Q: What does ML-r²SCAN+U give for FrCoCrF6 (space group Imma)?
A: The separation of the two highest valence bands in the VBM spin channel is 0.052 eV.